# Predictions of a model fitted to DFT for possibly hypothetical materials (not first-principles results)

With ML-r²SCAN+rVV10, we obtain for Be4CdSe5 (I-4m2) a K/G of 1.86.
Calculations on As2Cs2Sn (Ibam) with ML-HSE yield a predicted minimum vertical band gap in the presence of SOC of 1.84 eV.
Calculations on Im-3m Nb(100) on Pnma CaSnO3(010) with ML-r²SCAN+rVV10 with HSE06 band edges (remark: this method failed a lab check) yield a hole barrier height of 3.84 eV.
With ML-r²SCAN, we obtain for Cu16MnAs15Se24S8 (P1) a magnitude of the spin polarization at the Fermi level of 49.1 %.
With ML-r²SCAN+rVV10 shifted to the HSE06 gap, we obtain for Au6Cs3RbS5 (P31m) a photon energy hν at the 1 per micron onset of direct absorption of 3.39 eV.
With ML-r²SCAN+rVV10 with HSE06 band edges, we obtain for the Sb(Ge) defect in BaGeS4Si (P21/m) (in the growth that favours it most) (remark: further charges may be stable) a defect formation energy at the valence band maximum (q = +1) of -0.75 eV.
With ML-r²SCAN, we obtain for BFHo4O7 (Cm) an E_CB2 − E_CB1 of 0.35 eV.
Calculations on AlSn2Y5 (Pbam) with ML-r²SCAN+rVV10 yield a bandgap calculated with spin–orbit coupling (SOC) of 0.00 eV.